Y6SbTe2 (space group P-62m); ML-r2SCAN+rVV10; unscreened plasma frequency: 1.9 eV
Cs2CuCdInS4 (space group Imm2); ML-r²SCAN; me*: 0.3 mₑ
MgZn2N2 (space group P-3m1); ML-r²SCAN; predicted band gap Eg: 0.6 eV
BaHf0.75Ti0.25O3/Sr0.5Ca0.5Sn0.25Ti0.75O3 on KTa0.5Nb0.5O3(001); an ML model of a dielectric-dependent hybrid with spin–orbit coupling (remark: this method failed a lab check); conduction band offset ΔEc (positive if lower in BaHf0.75Ti0.25O3): -0.5 eV
YIr deposited on Cd2SeTe(001); ML-r²SCAN; energy per unit interface area: -0.6 J/m2
a-Mg0.8Ba0.2O on GaN; ML-r2SCAN with hybrid band edges (remark: a learned potential made the glass; this method failed a lab check); conduction band offset ΔEc (positive if lower in GaN): 1.2 eV
Sc2Ta4Ag3Mo3S17 (space group Fm-3m), neutral point defect V_S, at the S-rich extreme; ML-r2SCAN+rVV10; formation energy E_f: 3.0 eV
V2NiGe (space group P4/mmm); ML-r²SCAN; resistivity ρ at 300 K: 29 μΩ-cm
amorphous Si81Mg14Ti5 oxide; an ML model of a learned potential; mass density (ρ): 2.3 g/cm³
LaPO4(100) slab (space group I4_1/a); an ML model of the study of adsorption in HSE06 (starting from r2SCAN+rVV10's structures); HSE06 adsorption energy of H: 1.5 eV
Sc2Zn5Ge (space group Cmcm); ML-r²SCAN; unscreened plasma frequency: 3.4 eV
Cu2RuO5 (space group P2/m); ML-r²SCAN; predicted band gap Eg: 0.0 eV
Ga2TaO5 (space group P2_1/c); ML-r²SCAN; high-frequency relative permittivity: 4.5
Al(110) [Fm-3m]/Li3Sb(111) [Fm-3m] Schottky contact; ML-r2SCAN+rVV10 with HSE06 band edges (remark: this method failed a lab check); Schottky barrier Φn: 0.7 eV
Sn(100)/zinc blende-type BN(110) interface; ML-r2SCAN+rVV10 (remark: this method failed a lab check); interfacial work of separation: 0.5 J/m2
ScRuAl (space group Pnma), (201) surface; ML-r²SCAN; surface formation energy: 1.7 J/m2